Calculated results with some random noise added

According to approximate HSE06, the C_O-Mg_In complex in bixbyite In2O3 (remark: C_O–Mg_In(+5) may not be converged; C_O–Mg_In(+3) has rearranged away from the named sites) has a +5/+3 charge-state transition energy above the VBM of 2.16 eV.
According to approximate HSE06, Hf on the La site in hexagonal La2O3 has an energy of the +1/-1 transition above the valence band top of 4.58 eV.
At the approximate HSE06 level, the nearest-neighbour pair of substitutional S on the O site and Mg occupying one Si site in alpha-quartz SiO2 (space group P3221) shows a transition level above valence band (-1/-2) of 4.3 eV.
At the approximate HSE06 level, Mg on Si's site next to interstitial O in 4H-SiC (space group P63mc) shows a binding energy (positive if they attract) (Mg_Si(-1) + O_i(0) → Mg_Si–O_i(-1)) of 1.85 eV.
According to approximate HSE06, one O atom in place of a host S atom paired with a vacancy on the S sublattice at nearest-neighbour distance in bulk 2H-WS2 has a binding energy (positive if they attract) (between neutral defects) of -0.38 eV.
According to approximate HSE06, a single H interstitial directly beside a vacancy on the Ga sublattice in zinc-blende GaSb has a binding energy with the Fermi level at mid-gap of 1.76 eV.
According to approximate HSE06, the N vacancy adjacent to substitutional Li on the Al site in wurtzite AlN has a charge-conserving binding energy for Li_Al(-2) + v_N(+1) → Li_Al–v_N(-1) of 1.81 eV.
At the approximate HSE06 level, the B_Ge-P_Ge pair in zinc-blende SiGe (space group F-43m) (an ordered alloy) shows a binding energy with pair and constituents neutral of 0.87 eV.
According to approximate HSE06, Be on B's site next to a vacancy of B in bulk hexagonal BN (remark: Be_B–v_B can rearrange into a lower defect; v_B can rearrange into a lower defect) has a Fermi-level-dependent binding energy at mid-gap of -0.23 eV.
According to approximate HSE06, C on N's site next to Mg on Si's site in β-Si3N4 (remark: C_N–Mg_Si can rearrange into a lower defect) has a distance of the -1/-2 level below the conduction band of 3.22 eV.
According to approximate HSE06, Cl on Se's site next to N on Se's site in zinc-blende ZnSe has a E_B (neutral) of 2.94 eV.
According to approximate r2SCAN, interstitial F carrying total charge +1 in BAs (space group F-43m) (zinc-blende) (remark: At the lowest form or the saddle a carrier is only weakly bound, and spreads over much of the supercell; The program warned of excitonic_instability at the lowest form or on the highest hop, so an electronic state may not be the lowest) has a migration barrier (in all three dimensions) of 2.26 eV.
According to approximate HSE06, the C_Ga-Li_Ga pair in wurtzite GaN (space group P63mc) (remark: the host may rearrange around C_Ga–Li_Ga(+2)) has a thermodynamic +2/+1 level above the valence band of 1.03 eV.
At the approximate HSE06 level, a C atom occupying an O site paired with N in place of one O atom in ferroelectric orthorhombic HfO2 shows a ε(+1/0) referenced to the valence band edge of 3.27 eV.
At the approximate r2SCAN level, Nb_Zr + V_Zr complex in rock-salt ZrN shows a migration barrier (in all three dimensions) of 4.43 eV.
At the approximate HSE06 level, Se at a site normally held by S paired with substitutional F on the S site at nearest-neighbour distance in bulk 2H-MoS2 (remark: F_S–Se_S(0) has its parts in two layers) shows a charge-conserving binding energy for F_S(0) + Se_S(0) → F_S–Se_S(0) of -0.23 eV.
At the approximate r2SCAN level, the +3 state of In_int in GeO2 (space group P42/mnm) (rutile) (remark: In r2SCAN a form with the displaced host atom further from the guest, or the host further rearranged, lies up to 0.5 eV below the lowest compact form) shows a migration energy (along [0 0 1]) of 0.88 eV.
At the approximate HSE06 level, N substituting for O immediately neighbouring substitutional Mg on the Sc site in C-type Sc2O3 shows a transition level above valence band (+2/+1) of 1.85 eV.
According to approximate HSE06, fluorine substituting for oxygen paired with phosphorus at a silicon site in ZrSiO4 (space group I41/amd) (remark: some electrons of F_O–P_Si(-4) may be the host's own; the host may rearrange around F_O(-1); some electrons of P_Si(-3) may be the host's own) has a binding energy (positive if they attract) (Fermi level at the host's own trapped electron's level) of 1.82 eV.
According to approximate HSE06, Be on C's site next to N on C's site in C (space group Fd-3m) has a +1/0 level relative to the VBM of -0.01 eV.
At the approximate HSE06 level, a nearest-neighbor pair of a H atom at an interstitial site and Be on the In site in zinc-blende InP (space group F-43m) shows a binding energy for all-neutral constituents of 2.65 eV.
At the approximate HSE06 level, the nearest-neighbour pair of a single Mg atom replacing Ga and one C atom in place of a host O atom in β-Ga2O3 (remark: the host may rearrange around C_O–Mg_Ga(+1); the host may rearrange around C_O(+2)) shows a binding energy (positive if they attract) (C_O(+2) + Mg_Ga(-1) → C_O–Mg_Ga(+1)) of 0.79 eV.
According to approximate HSE06, a nearest-neighbor pair of a vacancy on the Ga site and substitutional Se on the As sublattice in zinc-blende GaAs (space group F-43m) (remark: v_Ga can rearrange into a lower defect) has a complex binding energy, Se_As(+1) + v_Ga(-2) → Se_As–v_Ga(-1) of 1.43 eV.
At the approximate HSE06 level, the C_O-Ca_Zr complex in monoclinic ZrO2 (remark: the host may rearrange around C_O–Ca_Zr(+1)) shows a E(+1/-1) − E_VBM of 3.76 eV.
At the approximate HSE06 level, the Li_i-O_i complex in diamond cubic Si (space group Fd-3m) shows a binding energy (positive if they attract) (between neutral defects) of 0.34 eV.
At the approximate HSE06 level, Al on the Y site next to a Hf atom occupying an Y site in cubic Y2O3 (space group Ia-3) shows a binding energy (attraction positive) for Al_Y(-1) + Hf_Y(0) → Al_Y–Hf_Y(-1) of 0.22 eV.
At the approximate HSE06 level, the 1NN complex of the Ca-on-Al substitution with the C-on-O substitution in sapphire (Al2O3) shows a transition level above valence band (+1/-1) of 4.26 eV.
At the approximate HSE06 level, Sc on Hf's site next to Ta on Hf's site in HfZrO4 (space group Pc) (an ordered alloy) shows a thermodynamic 0/-1 level above the valence band of 4.31 eV.
According to approximate r2SCAN, interstitial He atoms in TiSi2 (C54) has a migration enthalpy (in all three dimensions) of 0.29 eV.
According to approximate HSE06, Si_int, q = 0 in CdTe (space group F-43m) (zinc-blende) has a diffusion barrier (in all three dimensions) of 0.53 eV.
At the approximate HSE06 level, B on the Be sublattice as a nearest neighbour of a vacant Be site in wurtzite BeO (space group P63mc) (remark: some electrons of B_Be–v_Be(-5) may be the host's own; B_Be–v_Be(-5) may not be converged) shows a binding energy associated with B_Be(-3) + v_Be(-2) → B_Be–v_Be(-5) of -1.7 eV.
According to approximate r2SCAN, diffusing B interstitials in Pt (fcc) has a migration enthalpy (in all three dimensions) of 1.28 eV.